# ML estimates for possibly hypothetical materials (not calculations)

Cl on the S site (Cl_S) in GaSI (space group Pca21) was studied in an ML model of the study of a defect (r2SCAN+rVV10, against HSE06's band edges) (remark: further charges may be stable), where its energy of formation of the defect with the Fermi energy at the gap centre, in the growth limit that favours it equals 0.98 eV.
Within ML-r2SCAN, calcium dihydride (space group Pnma) is found to have an isotopically pure average lattice thermal conductivity at 300 K (r2SCAN, BTE) of 12.6 W m-1 K-1.
Within ML-r2SCAN+rVV10, one beryllium and one sodium atom with their lattice sites swapped in BeNa3F5 (space group I4/mcm) (charge: 0) is found to have an antisite pair formation energy (nearby sites) of 2.66 eV.
Within ML-r2SCAN with HSE06 band edges, the HfRh/H-terminated diamond(100) metal-semiconductor junction (remark: this method failed a lab check) is found to have an electron Schottky barrier of 4.40 eV.
NiGe7V8O32 (space group C2) was studied in ML-r2SCAN+U (remark: without LO-TO splitting), where its top zone-centre optical mode equals 861 cm-1.
An O vacancy (Vac_O) in V3BiBa2O11 (space group P-1) (at the chemical potential limit most favorable to the defect) was studied in ML-r2SCAN with HSE06 band edges (remark: further charges may be stable), where its formation energy with the Fermi level at midgap equals 0.17 eV.
Sr(111) deposited on SrF2(110) (fluorite type) was studied in ML-r2SCAN+rVV10 (remark: this method failed a lab check), where its work of separation W_sep equals 0.61 J m⁻².
Rb2HgO2(001) covered by TiN(100), coincidence cell 2 was studied in ML-r2SCAN+rVV10 (remark: this method failed a lab check), where its work of separation W_sep equals 0.30 J m⁻².
a Ba0.5Sr0.5Hf0.75Ti0.25O3/Ca0.5Pb0.5SnO3 heterostructure, strained to SrTiO3 (001) was studied in an ML model of a dielectric-dependent hybrid + spin-orbit coupling (remark: this method failed a lab check), where its electron barrier from Ba0.5Sr0.5Hf0.75Ti0.25O3 into Ca0.5Pb0.5SnO3 equals -0.15 eV.
Within ML-r2SCAN, RhIrCuGa2Sc2 (space group P21/m) is found to have an estimated electronic band gap of 0.00 eV.
Within ML-r2SCAN+rVV10, amorphous Si0.58Mg0.42O0.909N0.448 (remark: a learned potential made the glass) is found to have an elastic modulus of 134 GPa.
amorphous Si0.76Al0.24O0.17N1.14 was studied in ML-r2SCAN+rVV10 (remark: a learned potential made the glass), where its formation energy relative to the pure elements equals -1.36 eV/atom.
The (0001) surface of ReMo3Se2S6 (space group R3m) was studied in ML-r2SCAN+rVV10, where its surface energy σ equals 0.18 J m⁻².
PdMg5Y (space group Cmcm) was studied in ML-r2SCAN, where its free-carrier plasma frequency equals 4.14 eV.
Within ML-HSE06, an O vacancy (V_O) in N16H6O8Ti2 (space group C2/m) (remark: further charges may be stable) is found to have a (0/+) charge transition level above the VBM of 1.83 eV.
ScTi2O (space group P4/nmm) was studied in ML-r2SCAN, where its estimated electronic band gap equals 0.00 eV.